Surrogate-model predictions

Crystal & System & Method & Association energy for F_O(+1) + Re_Hf(-2) → F_O–Re_Hf(-1) [eV] \\
\hline
baddeleyite-type HfO2 & F_O-Re_Hf pair & ML-estimated HSE06 & 0.74 \\